{"compound": "monolayer GaS on MoSi2(110)", "method": "ML-r2SCAN+rVV10 with HSE06 band edges", "remark": "this method failed a lab check", "electron barrier [eV]": 0.5}